Compound & Space group & Functional & Result \\
\hline
Al3 Au2 Ca1(1 1 -3) slab & C2/m & ML-r2SCAN meta-GGA & adsorption energy of N by r2SCAN -1.29 eV \\
Sb1 V1 Zr1(1 0 1) slab & I4/mmm & ML-RPBE & adsorption energy of H by RPBE -1.04 eV \\